ML estimates for real and hypothetical materials (not first-principles results).

We ran ML-r2SCAN+rVV10 on a tetragonal BaTiO3(100)/cubic Cu(100) junction (remark: this method failed a lab check) and found that its work of separation is 1.5 J/m².

When Al7Ga8BiAg16Te32 [I-4, no. 82] is calculated with ML-r2SCAN+rVV10, the valence-band hole effective mass is 0.7 m_e.

We ran ML-r2SCAN meta-GGA on a LaSi2 contact on O-terminated diamond(111) and found that its interface energy per unit area is -6.3 J/m².

We ran ML-r2SCAN meta-GGA on Zn2Ru3O8 [P63mc] and found that its B_0 is 173 GPa.

We ran ML-PBE0 on Al on Zr's site in ZrSiO4 [I41/amd] (remark: further charges may be stable) and found that its (0/−) level relative to the valence band maximum is 1.3 eV.

When the interface between Au(111) and antifluorite-type Li2O(111) is calculated with ML-r2SCAN+rVV10 (remark: this method failed a lab check), the work of separation is 0.7 J/m².

When the Ca3Zr3O(110) surface [Fd-3m, no. 227] is calculated with ML-r2SCAN meta-GGA, the surface formation energy is 0.9 J/m².

When Zr on O's site in NaBaB3O6 [C2221] (in the growth that favours it most) is calculated with ML-r2SCAN with HSE06 band edges (remark: further charges may be stable), the formation energy for E_F in the middle of the band gap is 3.8 eV.

We ran ML-r2SCAN+rVV10 on Mn4SbTe5 [Immm, no. 71] and found that its enthalpy of formation is -0.4 eV atom⁻¹.

We ran ML-r2SCAN meta-GGA on HoTe3 [Immm] and found that its bulk resistivity at room temperature is 30 uOhm cm.

When a neutral N vacancy defect in NbMg2N2 [P-3m1, no. 164] (N-rich) is calculated with ML-r2SCAN meta-GGA, the E_form is 3.2 eV.

We ran ML-r2SCAN meta-GGA on amorphous Zn56Sn28Ga16 oxide (remark: a learned potential made the glass) and found that its static relative permittivity is 14.

We ran ML-r2SCAN meta-GGA on a WIr contact on InAlP2(001) and found that its interface energy per unit area is 0.9 J/m².

When the SnZr3O8(211) surface [Ia-3, no. 206] is calculated with an ML model of the study of adsorption in HSE06 (starting from r2SCAN's structures), the HSE06 adsorption energy of H is -0.5 eV.

We ran ML-r2SCAN+rVV10 on amorphous C90N6Al4 at 3.354 g/cm³ (remark: a learned potential made the glass) and found that its formation energy E_f is 0.5 eV atom⁻¹.

We ran ML-r2SCAN meta-GGA on melt-quenched amorphous tantalum titanium oxide (Ti/(Ta+Ti) = 0.42) (remark: a learned potential made the glass) and found that its estimated band gap E_g including band-tail states is 3.1 eV.

We ran ML-r2SCAN+rVV10 on the Sb4As6Se18(10-4) surface [P21/c, no. 14] (from the bulk band edges) and found that its ionisation energy is 5.5 eV.

We ran ML-r2SCAN+rVV10 on C17H13FO2 [P-1, no. 2] and found that its enthalpy of formation is -0.2 eV atom⁻¹.

When ordered SiIn0.25Ga1.75 [I4, no. 79] is calculated with ML-r2SCAN meta-GGA, the estimated bandgap is 0.0 eV.

We ran ML-HSE06 hybrid DFT on BaCd3(CO3)4 [R32] and found that its optical dielectric constant is 2.9.

When the MoTi(110) surface [Pm-3m, no. 221] is calculated with ML-r2SCAN+rVV10, the electron work function is 4.6 eV.

When NbAg5Se5 [C2/m, no. 12] is calculated with ML-r2SCAN meta-GGA, the G-modulus is 16 GPa.

When amorphous Zn38N55O7 at 2.349 g/cm³ is calculated with ML-r2SCAN+rVV10 (remark: a learned potential made the glass), the elastic modulus is 124 GPa.

We ran ML-r2SCAN meta-GGA on melt-quenched amorphous tantalum titanium germanium niobium oxide (Ti/(Ta+Ti+Ge+Nb) = 0.3, Ge/(Ta+Ti+Ge+Nb) = 0.11, Nb/(Ta+Ti+Ge+Nb) = 0.05) (remark: a learned potential made the glass) and found that its static relative permittivity is 19.

When the (110) surface of Y5In4Ga [P4/mmm] is calculated with ML-r2SCAN meta-GGA, the electron work function is 3.6 eV.

We ran ML-r2SCAN with HSE06 band edges on a MgPd contact on CdTe(001) (remark: this method failed a lab check) and found that its electron Schottky barrier is 0.2 eV.

When WPb5NiZrO11 [C2/m, no. 12] is calculated with ML-r2SCAN+rVV10, the enthalpy of formation is -1.9 eV atom⁻¹.

When ThCuTiO6 [P1, no. 1] is calculated with ML-r2SCAN+U, the CBM effective mass is 5 m_e.

We ran ML-DD-r2SCANH with spin-orbit coupling on SnPbK2IBrCl4 [P21, no. 4] and found that its estimated bandgap is 2.9 eV.

When the ZnCdSeS(10-1) surface [P1, no. 1] is calculated with ML-r2SCAN+rVV10, the ionisation energy is 6.1 eV.

We ran ML-r2SCAN meta-GGA on ZnCuPd2Al4 [R-3m, no. 166] and found that its G-modulus is 48 GPa.

When the Tb3PO7(110) surface [C2221, no. 20] (from the bulk band edges) is calculated with ML-r2SCAN meta-GGA (remark: 4f levels left out), the ionisation energy is 6.2 eV.